Learned estimates of DFT results for possibly hypothetical materials (not first-principles results):

We ran ML-r²SCAN on orthorhombic Sr6AlAgS2O7 in Cmmm, No. 65 and found that its predicted band gap is 1.01 eV.
We ran ML-r²SCAN on tetragonal Ni9Al2Te in P4/mmm, No. 123 and found that its predicted band gap is 0.00 eV.
We ran ML-r²SCAN on tetragonal CrNiCu2 in P4mm, No. 99 and found that its predicted band gap is 0.00 eV.
When monoclinic CsNd(CO3)2 in Pc, No. 7 is calculated with ML-r2SCAN+rVV10 (remark: 4f levels left out), the predicted band gap is 5.00 eV.
We ran ML-r²SCAN on Ca3Mg10In12B in Pmma and found that its predicted band gap is 0.00 eV.
We ran ML-r²SCAN on rhombohedral Y3GaRu4O14 in R-3m, No. 166 and found that its predicted band gap is 0.09 eV.
We ran ML-r²SCAN on trigonal CaTi2N3 in P-3m1, No. 164 and found that its predicted band gap is 0.00 eV.
When rhombohedral La2Sc8Zn5SiSn4 in R-3m, No. 166 is calculated with ML-r²SCAN, the predicted band gap is 0.00 eV.
We ran ML-r2SCAN+rVV10 on tetragonal KTl2TaSe4 in I-42m, No. 121 and found that its predicted band gap is 2.36 eV.
When Sr7Zn3Cu3As5 in R3c is calculated with ML-r2SCAN+rVV10, the predicted band gap is 0.00 eV.
We ran ML-r²SCAN on K2Hf2N5 in Immm and found that its predicted band gap is 0.00 eV.
When tetragonal Ca2Au4GeP3 in P-4m2, No. 115 is calculated with ML-r²SCAN, the predicted band gap is 0.00 eV.
When orthorhombic Ti2Nb3Zn3 in Pmmm, No. 47 is calculated with ML-r²SCAN, the predicted band gap is 0.00 eV.
When triclinic CdZn8Mn3(AsO4)8 in P-1, No. 2 is calculated with ML-r2SCAN+U, the predicted band gap is 1.57 eV.
We ran ML-r²SCAN on monoclinic Mg31ReC48 in Cm, No. 8 and found that its predicted band gap is 0.54 eV.
We ran ML-r²SCAN on hexagonal Ru2N in P-6m2, No. 187 and found that its predicted band gap is 0.00 eV.
We ran ML-r²SCAN on orthorhombic V3Co2Rh3 in Immm, No. 71 and found that its predicted band gap is 0.00 eV.
When tetragonal MgPt2Bi in P-4, No. 81 is calculated with ML-r2SCAN+rVV10, the predicted band gap is 0.00 eV.
We ran ML-r2SCAN+rVV10 on rhombohedral Fr2RbEuCl6 in R-3m, No. 166 and found that its predicted band gap is 0.43 eV.
We ran ML-GGA-PBEsol on orthorhombic SrCa3Si4 in Pmm2, No. 25 and found that its predicted band gap is 0.00 eV.
We ran ML-r²SCAN on trigonal Al4Ni3Zn in P-31m, No. 162 and found that its predicted band gap is 0.00 eV.
When orthorhombic PbHgRu2O7 in Imma, No. 74 is calculated with ML-r²SCAN, the predicted band gap is 0.00 eV.
When orthorhombic Na2N2O3·H2O in Pbcm, No. 57 is calculated with ML-r²SCAN, the predicted band gap is 3.10 eV.
We ran ML-r²SCAN on monoclinic YZn2Fe12Pd3Au2 in C2/m, No. 12 and found that its predicted band gap is 0.00 eV.